# Learned estimates of DFT results for materials that may not exist

Compound, Symmetry, Case, Method, Remark, Result
crystalline SiPd–HfO2 interface, -, -, ML-r²SCAN, a learned potential made the glass; this method failed a lab check, "effective gate work function φ_m,eff 4.04 eV"
Cs2WI4F2, R32, -, ML-r2SCAN+U+rVV10, -, effective mass (holes) 2.98 mₑ
InTa3N6(021), Pbcm, -, ML-r²SCAN, -, γ_surf 1.21 J/m^2
tetragonal IrO2 (100)/cubic TiN (100) junction, -, -, ML-r2SCAN+rVV10, this method failed a lab check, ideal work of separation 3.17 J/m^2
LaAsP4(001), P2_1/m, -, ML-r²SCAN, -, ΔE_CH3* (r2SCAN) 0.85 eV
amorphous Y0.89Si0.11O1.55, -, -, ML-r2SCAN+rVV10, a learned potential made the glass, density ρ 4.92 g/cm3
Rh (111) on a MgSiN2 (100) substrate, -, -, ML-r2SCAN+rVV10, this method failed a lab check, ideal work of separation 2.57 J/m^2
AlInB2Sb4, Pbca, -, ML-r²SCAN, -, conduction-band effective mass 0.32 mₑ
TeGe6S8, R-3, -, ML-r2SCAN+rVV10, -, conduction-band effective mass 0.94 mₑ
NiSi2 (110) contact to 1L α-In2Se3 (tetrahedral In down), -, -, ML-r2SCAN+rVV10, -, ideal work of separation (unrelaxed) 0.33 J/m^2
BaB2P2Se7, P2_1/c, -, ML-HSE06 with spin-orbit coupling, -, estimated band gap 2.60 eV
RaCa3Ti2O11, Pcca, "Ra vacancy hopping, ion charge: 2, path: the easiest", ML-HSE06 on a learned potential's paths, -, activation energy for migration 1.59 eV
ScPdSb(331), F-43m, -, ML-GGA-PBEsol, -, γ_surf 1.46 J/m^2
PbY2Si2S8, Cc, at 300 kelvin, ML-r2SCAN+rVV10, -, lattice thermal conductivity κ_pure of isotopically pure material 0.60 W/(m·K)
CsK7(P2O7)2, P-1, -, ML-r²SCAN, -, conduction-band effective mass 0.52 mₑ
stannite-type CuZn2GaS4, -, Cu-site vacancy (V_Cu), ML-r2SCAN with HSE06 band edges, further charges may be stable, (−1/0) CTL above the VBM 0.16 eV